Surrogate-model predictions for known or invented materials (not calculations).

formula	space group	system	method	remark	result
Ag<sub>3</sub>Li	Pm-3m	(111) surface	ML-DFT (r2SCAN)	-	surface energy per unit area 0.84 J m⁻²
Bi<sub>6</sub>HfO<sub>16</sub>P<sub>2</sub>	C2	C atom occupying a Bi lattice site	ML-r2SCAN with HSE06 band edges	further charges may be stable	trap level E<sub>t</sub> − E<sub>v</sub> (−1/0) 2.67 eV
RhRuTbAs<sub>2</sub>	P4/nmm	-	ML-DFT (r2SCAN)	-	B<sub>0</sub> 158 GPa
GaAl7P8	F-43m	-	ML-r2SCAN+rVV10	without LO-TO splitting	highest-frequency Γ mode without LO–TO splitting 458 cm-1
K2CdNiF6	Fm-3m	-	ML-r2SCAN+U	-	B<sub>0</sub> 76 GPa
EuMg2In2As3P	#2	-	ML-r2SCAN+rVV10	-	G 29.2 GPa
orthorhombic PbZrO<sub>3</sub> (100)/orthorhombic SnS (100) junction	-	-	ML-r2SCAN+rVV10 with HSE06 band edges	-	hole barrier from PbZrO<sub>3</sub> into SnS -1.21 eV
monolayer PtSe2 on CuZn(110)	-	-	ML-r2SCAN+rVV10	-	energy per unit area to separate the interface into unrelaxed slabs 0.92 J m⁻²
Cu2AsO6	P42/mnm	-	ML-r2SCAN+U	-	B<sub>0</sub> 199 GPa
glassy silicon lanthanum oxynitride (La/(Si+La) = 0.11, N/(N+O) = 0.2)	-	-	ML-hybrid DFT (HSE06)	a learned potential made the glass	predicted band gap including tail states 4.69 eV
Sr2BaF6	I4/mmm	(100) surface	ML-r2SCAN+rVV10	-	IP 7.79 eV
CaAlO<sub>3</sub>H	R3	-	ML-r2SCAN, quasi-harmonic to first order	-	average linear CTE at room temperature (r2SCAN) 9.0 ppm/°C